Calculated results with some random noise added

| formula | symmetry | case | method | remark | transition level above valence band (+1/0) [eV] |
|---|---|---|---|---|---|
| monoclinic HfO2 | P21/c | nearest-neighbor pair of a Si atom occupying a Hf site and Lu substituting for Hf | approximate HSE06 | the host may rearrange around Lu_Hf–Si_Hf(+1) | 0.36 |